Surrogate-model predictions for materials that may not exist (not first-principles results)

According to ML-r2SCAN with HSE06 band edges, YB2 on a Si(001) substrate, with segregated Te (remark: this method failed a lab check) has an electron barrier of 0.4 eV. At the ML-r2SCAN with HSE06 band edges level, InBi on a diamond(110) substrate (remark: this method failed a lab check) shows an electron barrier of 4.1 eV. At the ML-r2SCAN with HSE06 band edges level, LaPb3 on an AlN(0001) substrate (remark: this method failed a lab check) shows an electron barrier of 2.3 eV. According to ML-r2SCAN with HSE06 band edges, Y on diamond(001) (remark: this method failed a lab check) has an electron barrier of 4.3 eV. At the ML-r2SCAN with HSE06 band edges level, Co2Si on a CdS(0001) substrate (remark: this method failed a lab check) shows an electron barrier of 0.1 eV. At the ML-r2SCAN with HSE06 band edges level, Nb3Sb on an O-terminated diamond(111) substrate (remark: this method failed a lab check) shows an electron barrier of 3.7 eV. At the ML-r2SCAN with HSE06 band edges level, TiAl3 on a 3C-SiC(110) substrate (remark: this method failed a lab check) shows an electron barrier of 0.6 eV. According to ML-r2SCAN with HSE06 band edges, Pd3B on a ZnSe(001) substrate (remark: this method failed a lab check) has an electron barrier of 1.2 eV. At the ML-r2SCAN with HSE06 band edges level, PtAl2 on a CdTe(001) substrate (remark: this method failed a lab check) shows an electron barrier of 0.4 eV. At the ML-r2SCAN with HSE06 band edges level, Ca2N on a SiGe(001) substrate (remark: this method failed a lab check) shows an electron barrier of 0.6 eV. At the ML-r2SCAN with HSE06 band edges level, ZrC on a Si(001) substrate, with segregated Au (remark: this method failed a lab check) shows an electron barrier of 0.4 eV. At the ML-r2SCAN with HSE06 band edges level, TaNi3 on a GaAs(001) substrate (remark: this method failed a lab check) shows an electron barrier of 0.7 eV. At the ML-r2SCAN with HSE06 band edges level, ScAl3 on SiGe(110) (remark: this method failed a lab check) shows an electron barrier of 0.6 eV. According to ML-r2SCAN with HSE06 band edges, Nb3Os on an InAlP2(110) substrate (remark: this method failed a lab check) has an electron barrier of 0.9 eV. According to ML-r2SCAN with HSE06 band edges, Eu on a ZnSe(001) substrate (remark: this method failed a lab check) has an electron barrier of 0.2 eV. According to ML-r2SCAN with HSE06 band edges, ScNi on an InAlP2(110) substrate (remark: this method failed a lab check) has an electron barrier of 0.8 eV.